# A fitted model's guesses for known or invented materials (not calculations)

At the ML-DFT-r2SCAN level, Tb3Ni6Ag2 (Im-3m) shows a reflectance (550 nm) of 63.8 %.
At the ML-DFT-r2SCAN level, SrZr5N7 (Cmcm) shows a reflectance (550 nm) of 21.8 %.
According to ML-DFT-r2SCAN, InSi4N3 (P63/mmc) has a reflectance (550 nm) of 34.3 %.
At the ML-DFT-r2SCAN level, CaHfTi2In3Cu (Pnma) shows a reflectance (550 nm) of 49.2 %.